# Machine-learning estimates for real and hypothetical materials

We ran ML-r2SCAN+D3 on amorphous Si13Ge14Se73 (remark: a learned potential made the glass) and found that its predicted Eg (without band tails) is 1.89 eV.

When amorphous 22.8Al2O3–42.5SiO2–19.7Sc2O3–15La2O3 (mol%) is calculated with ML-r2SCAN meta-GGA (remark: a learned potential made the glass), the predicted gap with tail states is 4.33 eV.

When amorphous Ge33Si9Se44Te14 is calculated with ML-r2SCAN+D3 (remark: a learned potential made the glass), the predicted Eg (without band tails) is 1.46 eV.

When amorphous Ge31Se20Si5Te34S10 is calculated with ML-r2SCAN+D3 (remark: a learned potential made the glass), the predicted Eg (without band tails) is 1.21 eV.

When amorphous 38.5Al2O3–51.9SiO2–9.6La2O3 (mol%) is calculated with ML-HSE06 hybrid DFT (remark: a learned potential made the glass), the predicted gap with tail states is 5.55 eV.

We ran ML-r2SCAN meta-GGA on amorphous 49.4SiO2–35.6SrO–14.9Y2O3 (mol%) (remark: a learned potential made the glass) and found that its predicted gap with tail states is 4.37 eV.

We ran ML-HSE06 hybrid DFT on amorphous Ge40Si13Sb6S17Te24 (remark: a learned potential made the glass) and found that its predicted Eg (without band tails) is 1.52 eV.

We ran ML-HSE06 hybrid DFT on amorphous 50.4Y2O3–49.6SiO2 (mol%) (remark: a learned potential made the glass) and found that its predicted gap with tail states is 5.43 eV.

When amorphous 63SiO2–26La2O3–11Al2O3 (mol%) is calculated with ML-HSE06 hybrid DFT (remark: a learned potential made the glass), the predicted gap with tail states is 5.71 eV.

When amorphous 27.4Al2O3–39.5MgO–24.2CaO–8.9SiO2 (mol%) is calculated with ML-r2SCAN meta-GGA (remark: a learned potential made the glass), the predicted gap with tail states is 3.86 eV.

When amorphous Si7Ge5S88 is calculated with ML-r2SCAN+D3 (remark: a learned potential made the glass), the predicted Eg (without band tails) is 2.55 eV.

When amorphous 29.9Al2O3–45.5SiO2–24.7MgO (mol%) is calculated with ML-r2SCAN meta-GGA (remark: a learned potential made the glass), the predicted gap with tail states is 4.25 eV.

We ran ML-HSE06 hybrid DFT on amorphous As22Sb18Ge8S52 (remark: a learned potential made the glass) and found that its predicted Eg (without band tails) is 2.36 eV.

When amorphous 73.4SiO2–26.6Ta2O5 (mol%) is calculated with ML-HSE06 hybrid DFT (remark: a learned potential made the glass), the predicted gap with tail states is 5.17 eV.

We ran ML-HSE06 hybrid DFT on amorphous Si0.52Al0.28Ta0.2O1.401N0.372 (remark: a learned potential made the glass) and found that its predicted gap with tail states is 3.82 eV.

We ran ML-HSE06 hybrid DFT on amorphous As62Al38 oxide (remark: a learned potential made the glass) and found that its predicted gap with tail states is 4.72 eV.